Task: estimate the ML-r²SCAN+rVV10 with HSE06 band edges result for Fdd2 Au2O3(010) on Fd-3m Si(110).
Answer: valence offset (film less substrate) -1.14 eV

Task: estimate the ML-r²SCAN+rVV10 result for ordered PrCrTe1.5Se1.5 in Fmmm.
Answer: formation energy -1.27 eV/atom

Q: What does an ML model of a learned potential give for amorphous Ge22As22Te56?
A: The density is 5.19 g/cm³.

Task: estimate the ML-r²SCAN with hybrid band edges result for the amorphous La0.8Y0.2O1.09N0.27/monolayer WSe2 insulator-semiconductor interface (remark: a learned potential made the glass; this method failed a lab check).
Answer: electron barrier 2.29 eV

Task: estimate the ML-r2SCAN result for N in Ni at 600 K.
Answer: free energy of segregation to grain boundaries -0.85 eV

Q: What does ML-r²SCAN+rVV10 with HSE06 band edges give for monolayer HfSe2 on Au(100) (remark: this method failed a lab check)?
A: The electron barrier is 0.27 eV.

Q: What does ML-r2SCAN give for Y3DyO6 in R-3?
A: The electronic permittivity is 3.71.

Q: What does ML-r2SCAN give for a stack with Gd oxide between amorphous SiO2 and amorphous HfO2 (remark: a learned potential made the glass; this method failed a lab check; the HfO2 is largely crystalline)?
A: The threshold shift is -0.446 V.

Task: estimate the ML-r2SCAN result for amorphous 43.2HfO2–43.2SiO2–13.6Al2O3 (mol%) (remark: a learned potential made the glass).
Answer: static dielectric constant 9.3

Task: estimate the ML-r2SCAN result for Er2RhAs2 in Pm.
Answer: resistivity at 300 K 99 μΩ cm

Task: estimate the ML model of a dielectric-dependent hybrid+SOC result for the interface of NaTaO3 with SrHfO3, (001) orientation, at the in-plane lattice constant of SrTiO3 (remark: this method failed a lab check).
Answer: hole barrier from the first layer into the second 0.08 eV

Task: estimate the ML-r²SCAN+rVV10 with HSE06 band edges result for the cubic PbS(110)/CsBaBr3(110) [Pm-3m] heterointerface, fit 2.
Answer: valence offset (film less substrate) 2.34 eV

Q: What does ML-HSE06 give for Mg8Pt2Cu in C2/m?
A: The predicted band gap is 0.00 eV.

Q: What does ML-r2SCAN give for BeGa2SnN4 in P-1?
A: The shear modulus is 101 GPa.

Task: estimate the ML-r2SCAN result for the (101) surface of CrO(O2) in Imma.
Answer: surface energy 0.10 J/m2

Q: What does ML-r2SCAN give for YNiRhGa2 in P4/nmm?
A: The shear modulus is 41.2 GPa.

Q: What does ML-r2SCAN give for HfTa7In8RhW7 in C2/m?
A: The formation energy is -0.06 eV/atom.

Task: estimate the ML-r²SCAN+rVV10 result for Ru(0001) on Y2Si2O7(111) (thortveitite structure) (remark: this method failed a lab check).
Answer: work of separation 1.17 J/m²

Task: estimate the ML-r²SCAN+rVV10 result for amorphous Ge20Te60S20 (remark: a learned potential made the glass).
Answer: Young's modulus 18.9 GPa

Q: What does ML-r²SCAN with hybrid band edges give for the amorphous Ga0.9Mg0.1O1.45/Si insulator-semiconductor interface (remark: a learned potential made the glass; this method failed a lab check)?
A: The electron barrier is -0.45 eV.

Task: estimate the ML-r2SCAN result for a dilute Cr dopant in zirconium in Im-3m.
Answer: heat of solution from its element 0.59 eV

Q: What does ML-r²SCAN+rVV10 with HSE06 band edges give for a film of Nb(110) on Li-terminated LiAlO2(101)?
A: The electron barrier is 1.65 eV.

Task: estimate the ML-HSE06 result for Al5P3Se3 in Pmm2.
Answer: electronic permittivity 6.27

Q: What does ML-r²SCAN+rVV10 give for the YAgThTe4 (010) surface in P2/m?
A: The surface energy is 0.43 J/m2.